Sc4Ti3CoP8 (01-12) surface [R-3m] by ML-DFT-r2SCAN => oxygen adsorption energy calculated with the r²SCAN functional -0.4 eV
Hf3Cd4Zn8SnSe16 [Pm] by ML-HSEsol => predicted band gap E_g 1.3 eV
Ti8In2C3N3 [P-3m1] by ML-DFT-PBEsol => formation energy from the elements -1.2 eV/atom
junction between La0.5Bi0.5Al0.75Sc0.25O3 and LaAlO3, pseudomorphic on Y0.5Bi0.5Sc0.25Lu0.75O3(001) by an ML model of a dielectric-dependent hybrid with spin–orbit coupling (remark: this method failed a lab check) => conduction band lineup (LaAlO3 measured from La0.5Bi0.5Al0.75Sc0.25O3) 1.0 eV